- CaSn$_{0.5}$Ti$_{0.5}$O$_{3}$–AgNbO$_{3}$ heterointerface on a (001) KTaO$_{3}$ substrate: an ML model of a dielectric-dependent hybrid with spin–orbit coupling (remark: this method failed a lab check) CBO (AgNbO$_{3}$ relative to CaSn$_{0.5}$Ti$_{0.5}$O$_{3}$) -1.62 eV
- hexagonal Zr(10$\bar{1}$0)/cubic Ge(111) stack, lattice match 3: ML-r2SCAN+rVV10 (remark: this method failed a lab check) interface separation energy 3.36 J/m²
- Os(0001) coating on Li$_{2}$O(111): ML-r2SCAN+rVV10 with HSE06 band edges n-SBH 5.40 eV
- amorphous zinc indium tin oxide (Zn$_{0.56}$In$_{0.31}$Sn$_{0.13}$O$_{1.285}$): ML-r2SCAN+rVV10 (remark: a learned potential made the glass) E$_{form}$ -1.66 eV/atom
- ZnSnSbAs (Cc, #9), Si atom occupying a Sb lattice site (SiSb): ML-DFT-HSE06 (remark: further charges may be stable) trap level E$_{t}$ − E$_{v}$ (0/-1) 0.00 eV
- W (Pm$\bar{3}$n, #223), dilute Ag solute: ML-DFT-r2SCAN ΔH$_{sol}$ (elemental solute reference) 2.36 eV
- TiO2 (I41/amd), Nb on Ti's site: ML-r2SCAN with HSE06 band edges (remark: further charges may be stable) trap level E$_{t}$ − E$_{v}$ (+1/0) 3.65 eV
- La$_{3}$SnO (Pm$\bar{3}$m, #221): ML-PBEsol with spin–orbit coupling intrinsic resistivity at 300 K 34.4 micro-ohm cm
- HfPdIn(111) surface (F$\bar{4}$3m, #216): ML-DFT-r2SCAN specific surface energy 1.40 J/m²
- MgMnSn$_{4}$ (I4/mcm, #140): ML-DFT-r2SCAN enthalpy of formation 0.04 eV/atom
- Lu5Si3 on Si(111): ML-DFT-r2SCAN specific interfacial energy 0.76 J/m²
- CsVOF$_{4}$ (Pnma, #62): ML-DFT-HSE06 electronic dielectric constant 2.27